Surrogate-model predictions

crystal; system; method; migration barrier [eV]
rhombohedral lithium metatantalate; Fe_i migration, +3 charge state; estimated r2SCAN; 1.93